These calculated values have been blurred a little, so none is exact

approximate HSE06 predicts that one O atom in an interstitial position adjacent to one Zr atom in place of a host Hf atom in polar orthorhombic HfO2 has a complex binding energy, Zr_Hf(0) + O_i(0) → Zr_Hf–O_i(0) of -0.03 eV.